A fitted model's guesses for real and hypothetical materials (not simulated directly):

a tetragonal Pt4B(101) slab (I41/amd) was studied in ML-RPBE, where its ΔE_H (RPBE) equals -0.36 eV.

Within ML-r²SCAN, a tetragonal Au2MnSn(001) slab (P4/mmm) is found to have a r²SCAN adsorption energy of H of 0.12 eV.

Within an ML model of the study of adsorption in HSE06+D4 (starting from r²SCAN's structures), an orthorhombic La2VSb2RhO12(011) slab (Cmcm) is found to have an adsorption energy E_ads of CO calculated using HSE06 with the D4 dispersion correction of -2.05 eV.

Within ML-r²SCAN, an orthorhombic TiVW14(001) slab (Cmmm) is found to have a r²SCAN adsorption energy of H of -0.99 eV.